According to ML-r²SCAN, Ga$_{2}$Ir$_{2}$Si(21$\bar{3}$0) surface (P$\bar{3}$m1) has a workfunction of 4.81 eV.